Estimates for ideal, clean interfaces

ML-r2SCAN+rVV10 run on β-Co (110) on cubic RbCl (100) (remark: this method failed a lab check: work of separation) finished: work of separation per unit area = 0.4 J/m^2